## praseodymium bismuth sulfide Pr10Bi5S11 in I4/m, #87
ML-r2SCAN+rVV10 results
density: 6.42 g/cm3

## BiFeZn2P2O2 in R3m
ML-HSE06 results
density: 6.04 g/cm3

## intermetallic MnNi12 in R-3m, #166
ML-r2SCAN results
density: 8.94 g/cm3

## zinc sulfide ZnS19 in P4/mmm, #123
ML-r2SCAN results
density: 2.03 g/cm3

## C2 F12 O1 Y7 in P-1, #2
ML-r2SCAN+rVV10 results
density: 4.75 g/cm3

## Ga2 Sb2 Se3 Te1 in C2, #5
ML-r2SCANh results
density: 5.16 g/cm3

## CaLaAgHgO4 in P2/m
ML-r2SCAN results
density: 6.36 g/cm3

## Cu6PS5Cl in R3c
ML-r2SCAN results
density: 4.53 g/cm3

## Ca1 Cl10 Ga2 Ir1 P1 in P-421m, #113
ML-r2SCAN+rVV10 results
density: 3.13 g/cm3

## H2 Se3 Zr3 in P-62m, #189
ML-r2SCAN results
density: 6.66 g/cm3

## Ni2Al2Ga in C2/m
ML-r2SCAN results
density: 6.13 g/cm3

## Cl8 O1 Pa2 in Immm, #71
ML-r2SCAN+rVV10 results
density: 3.90 g/cm3

## erbium silver antimonide ErAgSb2 in P4/nmm, #129
ML-r2SCAN+rVV10 results
density: 8.97 g/cm3

## As1 In2 Li1 S2 in I-4m2, #119
ML-r2SCAN results
density: 4.19 g/cm3

## Os2Ta3Ge in P21
ML-r2SCAN results
density: 17.1 g/cm3

## Al2 Bi2 Cd1 Ru11 Sr2 in I4/mmm, #139
ML-PBEsol results
density: 9.7 g/cm3